Machine-learning estimates, not calculations

Within ML-estimated HSE06, a vacancy of Si next to interstitial Mn in silicon is found to have a complex binding energy, v_Si(0) + Mn_i(+1) → v_Si–Mn_i(+1) of 2.51 eV.
A single Pt atom replacing C directly beside the Be_C substitutional defect in 3C-SiC (space group F-43m) was studied in estimated HSE06, where its charge-conserving binding energy for Be_C(-1) + Pt_C(0) → Be_C–Pt_C(-1) equals 1.76 eV.
Within ML-r2SCAN, Te_int with charge 0 in monoclinic HfO2 is found to have a migration barrier of 1.96 eV.
Within ML-HSE06, a single Li atom replacing Al directly beside interstitial O in α-Al2O3 is found to have a pair binding energy at total charge -2 of 0.63 eV.